Estimates from a network trained on simulations for materials that may not exist (not simulated directly):

ML-r²SCAN+rVV10 predicts that cubic NiMnSb (100)/tetragonal HgCdTe$_{2}$ (001) [zincblende (100)] (remark: this method failed a lab check) has a W$_{sep}$ of 1.53 J/m^2.